YPt3Ge [P4mm] by ML-r²SCAN -> formation enthalpy -0.97 eV/atom
LiVO5As [No. 11] by ML-r2SCAN+U -> formation enthalpy -2.07 eV/atom
Sn4SrO9 [No. 150] by ML-HSE -> formation enthalpy -1.80 eV/atom
InPO4 [No. 141] by ML-r2SCAN+U -> formation enthalpy -2.35 eV/atom
Bi2ZrY3Ge2 [No. 156] by ML-r²SCAN -> formation enthalpy -0.94 eV/atom
PtRh3Ru2 [No. 63] by ML-r²SCAN -> formation enthalpy 0.00 eV/atom
Cu3TeSb3 [No. 148] by ML-r2SCAN+rVV10 -> formation enthalpy 0.06 eV/atom
Bi3AlO6 [No. 1] by ML-r2SCAN+U -> formation enthalpy -1.79 eV/atom
Ni9TeO11 [No. 127] by ML-r2SCANh -> formation enthalpy -1.16 eV/atom
Sr6Nb15Ge9Rh8 [No. 139] by ML-r²SCAN -> formation enthalpy -0.55 eV/atom
SrCdZn3Se5 [P213] by ML-r2SCAN+rVV10 -> formation enthalpy -1.04 eV/atom
Ir6Al13Li9O30 [No. 10] by ML-r2SCAN+U -> formation enthalpy -2.61 eV/atom
WHfCa2O6 [No. 225] by ML-r²SCAN -> formation enthalpy -3.01 eV/atom
LuCo(BO3)2 [P-31c] by ML-r2SCAN+U -> formation enthalpy -2.67 eV/atom
Pb2VO10Se3 [No. 14] by ML-r2SCAN+U+rVV10 -> formation enthalpy -1.40 eV/atom
Sm2CdS2O14Te2 [No. 2] by ML-r2SCAN+U -> formation enthalpy -2.12 eV/atom